Properties predicted by machine learning for materials that may not exist:

When the junction between InxAl1−xAs (x = 0.4375) and AlAs1−xSbx (x = 0.375), strained to GaAs (001) is calculated with ML-HSE06+SOC (remark: this method failed a lab check), the conduction-band offset (AlAs0.625Sb0.375 minus In0.4375Al0.5625As) is -0.1 eV.
When AlAs0.875P0.125/AlAs on GaAs0.375P0.625(001) is calculated with ML-HSE06+SOC (remark: this method failed a lab check), the conduction-band offset (AlAs minus AlAs0.875P0.125) is 0.0 eV.
We ran ML-HSE06+SOC on the junction between Al0.125Ga0.875As0.625Sb0.375 and AlxGa1−xSb (x = 0.125), strained to InP (110) (remark: this method failed a lab check) and found that its conduction-band offset (Al0.125Ga0.875Sb minus Al0.125Ga0.875As0.625Sb0.375) is 0.3 eV.
We ran ML-HSE06+SOC on the junction between InxAl1−xSb (x = 0.1875) and In0.6875Ga0.3125As0.5625Sb0.4375, strained to GaSb (110) (remark: this method failed a lab check) and found that its conduction-band offset (In0.6875Ga0.3125As0.5625Sb0.4375 minus In0.1875Al0.8125Sb) is -1.1 eV.
When the junction between MgS1−xSex (x = 0.1875) and ZnxMg1−xS (x = 0.375), strained to GaAs (001) is calculated with ML-HSE06+SOC (remark: this method failed a lab check), the conduction-band offset (Zn0.375Mg0.625S minus MgS0.8125Se0.1875) is -0.1 eV.
When the junction between InP1−xSbx (x = 0.3125) and InAs, strained to In0.5Al0.5As (001) is calculated with ML-HSE06+SOC (remark: this method failed a lab check), the conduction-band offset (InAs minus InP0.6875Sb0.3125) is -0.4 eV.
When the junction between GaAs1−xPx (x = 0.125) and MgS, strained to GaAs (001) is calculated with ML-HSE06+SOC (remark: this method failed a lab check), the conduction-band offset (MgS minus GaAs0.875P0.125) is 0.5 eV.
When GaAs0.625Sb0.375/In0.8125Ga0.1875As on InP(110) is calculated with ML-HSE06+SOC (remark: this method failed a lab check), the conduction-band offset (In0.8125Ga0.1875As minus GaAs0.625Sb0.375) is -0.4 eV.
We ran ML-HSE06+SOC on the junction between InAs1−xSbx (x = 0.0625) and Cd0.5625Mg0.4375S0.9375Te0.0625, strained to GaSb (001) (remark: this method failed a lab check) and found that its conduction-band offset (Cd0.5625Mg0.4375S0.9375Te0.0625 minus InAs0.9375Sb0.0625) is 0.8 eV.
When the junction between AlxGa1−xAs (x = 0.8125) and MgS, strained to In0.25Al0.75As (110) is calculated with ML-HSE06+SOC (remark: this method failed a lab check), the conduction-band offset (MgS minus Al0.8125Ga0.1875As) is 0.1 eV.
When the junction between Al0.5Ga0.5As0.625Sb0.375 and In0.5Al0.3125Ga0.1875P, strained to InP (001) is calculated with ML-HSE06+SOC (remark: this method failed a lab check), the conduction-band offset (In0.5Al0.3125Ga0.1875P minus Al0.5Ga0.5As0.625Sb0.375) is -0.2 eV.
When the junction between InAs1−xPx (x = 0.8125) and In0.125Ga0.875As0.25P0.75, strained to InP (001) is calculated with ML-HSE06+SOC (remark: this method failed a lab check), the conduction-band offset (In0.125Ga0.875As0.25P0.75 minus InAs0.1875P0.8125) is 0.2 eV.
When the junction between GaSb and AlAs1−xSbx (x = 0.375), strained to Zn0.52Cd0.48Se (110) is calculated with ML-HSE06+SOC (remark: this method failed a lab check), the conduction-band offset (AlAs0.625Sb0.375 minus GaSb) is 0.1 eV.
We ran ML-HSE06+SOC on Al0.1875Ga0.8125As/GaP on GaAs(001) (remark: this method failed a lab check) and found that its conduction-band offset (GaP minus Al0.1875Ga0.8125As) is -0.1 eV.
We ran ML-HSE06+SOC on the junction between InxGa1−xAs (x = 0.125) and In0.5Al0.0625Ga0.4375As, strained to AlAs0.625P0.375 (001) (remark: this method failed a lab check) and found that its conduction-band offset (In0.5Al0.0625Ga0.4375As minus In0.125Ga0.875As) is -0.2 eV.
We ran ML-HSE06+SOC on the junction between ZnxCd1−xS (x = 0.0625) and GaSb, strained to InP (001) (remark: this method failed a lab check) and found that its conduction-band offset (GaSb minus Zn0.0625Cd0.9375S) is 0.7 eV.